Approximate values: calculated results with some random noise added.

Method: approximate HSE06; property: transition level ε(+2/+1) measured down from the CBM; structure: a N–Al defect pair (N_O–Al_In) in bixbyite indium(III) oxide (Ia-3); value: 0.3 eV.
The approximate HSE06 value of the transition level ε(0/-1) measured down from the CBM for a Ti–F defect pair (Ti_Hf–F_O) in ordered Hf0.5Zr0.5O2 (Pc, an ordered alloy) is about 0.87 eV.
For La on Hf's site next to N on O's site in HfO2 (Pca21) (remark: La_Hf–N_O(+4) has rearranged away from the named sites; La_Hf–N_O(+4) may not be converged), the transition level ε(+4/+2) measured down from the CBM expected from approximate HSE06 is 4.54 eV.
When Mg on Zr's site next to interstitial F in monoclinic ZrO2 (P21/c) (remark: Mg_Zr–F_i(-1) can rearrange into a lower defect; Mg_Zr–F_i can rearrange into a lower defect) is treated with approximate HSE06, the transition level ε(-1/-3) measured down from the CBM is 3.3 eV.
With the approximate HSE06 functional, the transition level ε(+2/+1) measured down from the CBM for a Mg–C defect pair (Mg_Al–C_Al) in alpha-aluminum oxide works out to about 7.85 eV.
For the transition level ε(+2/0) measured down from the CBM of a H–H defect pair (H_i–H_i) in ordered Hf0.5Zr0.5O2 (Pc, an ordered alloy), approximate HSE06 yields about 1.8 eV.
Turning to O at the As position in zinc blende gallium(III) arsenide (remark: the host may rearrange around O_As(-1)), the approximate HSE06 transition level ε(+1/-1) measured down from the CBM amounts to 0.7 eV.
